Calculated results with some random noise added

approximate HSE06 run on GaN (gallium(III) nitride), Ca substitutional on Ga next to a Mn substitutional on Ga (Ca_Ga–Mn_Ga) finished: pair binding energy (positive means attraction) for (Ca_Ga–Mn_Ga)^• formed from Ca_Ga^× + Mn_Ga^• = 1.27 eV
approximate HSE06 run on monoclinic hafnia (P2_1/c), Ba substitutional on Hf next to a H interstitial (Ba_Hf–H_i) finished: pair binding energy (positive means attraction) for (Ba_Hf–H_i)′′′ formed from Ba_Hf′′ + H_i′ = 0.05 eV